Note: every value here is a machine-learned estimate of the named method's result; none was calculated or measured. Some random noise has been added.

Method: ML-estimated r2SCAN+rVV10; property: impurity-modified work of separation; structure: the Rh(111)-on-rock salt-type LiF(110) interface carrying 7.7 atoms/nm² of O (remark: this method failed a lab check: a work of adhesion's change between two substrates); value: 0.6 J/m2.
Using ML-estimated r2SCAN+rVV10, we find that the work of separation (relaxed, with the impurity staying on whichever surface gives the lower energy) for the Cr(110)/sinoite-type Si2N2O(110) stack with C at a dose of 4.6e14 cm^-2 between the layers (remark: this method failed its lab check) is about 2.00 J/m².
The film-substrate work of separation (including relaxation, with the impurity remaining on the surface where it is more stable) that ML-estimated r2SCAN+rVV10 assigns to Ir(111) on rhombohedral MoB2-type MoB2(01-12) with S impurities at 8.1e14 cm⁻² where the two meet (remark: this method has passed no lab check, and failed one on pairs that react) is about 0.9 J/m2.
For reference, the ML-estimated r2SCAN+rVV10 relaxed work of separation (cost per unit area of detaching the film, with the impurity on the more favourable face) for the interface between Ti(0001) and orthorhombic perovskite-type LaScO3(010) containing O at an areal density of 13.2 nm^-2 (remark: this method failed a lab check: a work of adhesion's change between two substrates) is 2.1 J/m2.
What does ML-estimated r2SCAN+rVV10 give for the separation energy per unit area (after relaxation, impurity kept on the side that minimizes the energy) of the Mo(110)/anti-anatase-type Mo2N(001) junction incorporating H at 12.0 atoms per nm² (remark: this method has passed no lab check, and failed one on pairs that react)? about 2.7 J/m².
[ML-estimated r2SCAN+rVV10] The relaxed separation work (lower of the values for leaving the impurity on the film or on the substrate) for the TiN(001)/WC-ended ζ-Fe2N-type W2C(110) boundary decorated with O at a dose of 3.8e14 cm^-2 (remark: this method has passed no lab check, and failed one on pairs that react) is 1.90 J/m2.
The relaxed film-substrate work of separation that ML-estimated r2SCAN+rVV10 assigns to the Al(111)/TaB(111) (CrB structure) interface with H at a coverage of 0.79 ML (remark: this method has passed no lab check, and failed one on pairs that react) is 1.5 J/m².
For Cr(110) bonded to HfO2(101) (tetragonal zirconia structure) with 7.1 atoms of S per square nanometre in between (remark: not checked against measurements), we find the ML-estimated r2SCAN relaxed separation work (lower of the values for leaving the impurity on the film or on the substrate) to be 0.2 J/m².
The ML-estimated r2SCAN result for the relaxed separation work of Cd(0001) in contact with B-ended ZrB2(0001) (aluminium diboride structure) across an interface containing Cr at a dose of 1.3e15 cm^-2 (remark: not checked against measurements) is 2.6 J/m².
ML-estimated r2SCAN+rVV10 | the interface between Cr(110) and rock salt-type VC(110) containing Ti at 0.17 monolayer coverage (remark: this method has passed no lab check, and failed one on pairs that react) | relaxed separation energy per unit area | about 3.6 J/m2
For the Pd(111)/MoO2(100) (tugarinovite structure) interface after the addition of 7.3 atoms/nm² of F (remark: this method has passed no lab check, and failed one on pairs that react), we find the ML-estimated r2SCAN+rVV10 relaxed separation energy per unit area to be about 0.9 J/m².
Density functional theory with ML-estimated r2SCAN puts the separation energy per unit area (after relaxation, impurity kept on the side that minimizes the energy) for Al(111) bonded to molybdenum disilicide-type MoSi2(001) with 11.0 Cl atoms per square nanometre in between (remark: not checked against measurements) at 0.00 J/m².
The ML-estimated r2SCAN data give the relaxed interfacial work of separation for an overlayer of CoAl(110) on Hf-ended HfB2(0001) (aluminium diboride structure) with 4.7e14 atoms/cm² of H at the buried interface (remark: not checked against measurements) as 3.50 J/m2.
As for Sn(100) on molybdenum disilicide-type WSi2(001) with Cl at a coverage of 1.08 ML where the two meet (remark: not checked against measurements), the relaxed interfacial work of separation with ML-estimated r2SCAN comes out at 0.6 J/m2.
For the work of separation after relaxation for the Cr(110)-on-TaN(110) (rock salt structure) interface carrying 1.3e15 Cl atoms per square centimetre (remark: this method has passed no lab check, and failed one on pairs that react), the ML-estimated r2SCAN+rVV10 value is 2.5 J/m2.
In the case of Pb(111) on scheelite-type HfGeO4(112) with 8.5 atoms of O per square nanometre trapped beneath the film (remark: this method failed a lab check: a work of adhesion's change between two substrates), the work of separation from ML-estimated r2SCAN+rVV10 is about 1.11 J/m².
Next is a film of Au(001) on TaC(001) (rock salt structure) with 1.3e15 O atoms per square centimetre at the interface (remark: this method has passed no lab check, and failed one on pairs that react), where ML-estimated r2SCAN+rVV10 puts the interfacial work of separation (both surfaces relaxed, impurity retained by the one that binds it more strongly) at about 0.8 J/m2.
We consider the interface between In(101) and VSi-ended A15-type V3Si(001) containing O at a coverage of 1.17 ML (remark: this method has passed no lab check, and failed one on pairs that react), for which the ML-estimated r2SCAN+rVV10 relaxed separation energy per unit area is about 0.9 J/m².
